Crystal	Space group	Method	Remark	Result
ZnCo2Te4	Fd-3m	ML-r2SCAN+rVV10	-	universal anisotropy index 0.070
Cs2CrO3	Fddd	ML-r2SCAN+U	-	predicted least direct gap 1.90 eV
MgMn4Rh5	Pmmm	ML-DFT-r2SCAN	-	volume 13.9 Å³/atom
calcium titanium iridium oxide Ca2TiIrO6	P2_1/c, #14	ML-DFT-r2SCAN	-	largest atomic moment 0.40 μB
AuCuAl2S4	I-42m	ML-DFT-r2SCAN	-	vibrational free energy (50 K) 42.9 meV/atom
Rh3Al	I4/mcm	ML-DFT-r2SCAN	-	colour CIELAB (L*) 85.4
calcium nickel silicide CaNi5Si2	Immm, #71	ML-DFT-r2SCAN	probably metallic, and in good metals electrons carry most of the heat	minimum lattice thermal conductivity 1.29 W/(m K)
Li2Y2TeSe2S	P1	ML-r2SCAN+rVV10 and r2SCAN	-	largest longitudinal g 30 mV m/N